Learned estimates of DFT results for materials that may not exist.

ML-HSE06 + SOC run on junction between CdTe0.25S0.75 and Ga0.5In0.5As, (001) orientation, at the in-plane lattice constant of In0.3125Al0.6875P (remark: this method failed a lab check) finished: E_c(In0.5Ga0.5As) - E_c(CdS0.75Te0.25) = 0.14 eV
ML-r²SCAN+rVV10 run on Cd2HgS3 (space group Pnma), at 300 K finished: isotopically pure κ_ph = 0.90 W/(m·K)